Properties predicted by machine learning for possibly hypothetical materials (not simulated directly).

| Compound | Space group | System | Functional | Remark | Result |
|---|---|---|---|---|---|
| junction between GaAs1−xSbx (x = 0.5625) and HgxZn1−xSe (x = 0.375), (001) orientation, at the in-plane lattice constant of AlAs | - | - | ML-HSE06 + spin-orbit coupling | this method failed a lab check | barrier height for electrons going from GaAs0.4375Sb0.5625 to Hg0.375Zn0.625Se -0.8 eV |
| Ca3NiSn2O8 | C2/c | (110) surface | ML-r2SCAN | - | specific surface energy 1.1 J m-2 |